Machine-learning estimates for possibly hypothetical materials (not calculations):

Formula & Space group & Functional & Elastic constant (C33) [GPa] \\
\hline
Rh$_6$Pd$_7$SnZr$_8$Y$_2$ & P2/m & ML-r2SCAN meta-GGA & 201 \\
Zn$_2$Rh$_4$TiV & C2/m & ML-r2SCAN meta-GGA & 317 \\
Ru$_2$Ir$_2$S$_7$O & P6/m & ML-r2SCAN meta-GGA & 287 \\
Sc4CoPt2 & R-3m & ML-r2SCAN meta-GGA & 159 \\
Ru$_2$La$_2$Si$_2$C & C2/m & ML-r2SCAN meta-GGA & 136 \\
Sr2IrCuLa4 & Amm2 & ML-r2SCAN meta-GGA & 36 \\
In$_3$La$_9$C$_2$ & P$\bar{3}$m1 & ML-r2SCAN meta-GGA & 87 \\
CaAg2Bi2 & Cmcm & ML-r2SCAN+rVV10 & 75 \\
LaFeZn4 & Pmma & ML-r2SCAN meta-GGA & 120 \\
C6H5N3O & P21/c & ML-r2SCAN meta-GGA & 30 \\
RuPdGaF$_6$ & P312 & ML-r2SCAN+U and HSE06 & 68 \\
Al$_5$GaLa$_5$ & P$\bar{6}$m2 & ML-r2SCAN meta-GGA & 98 \\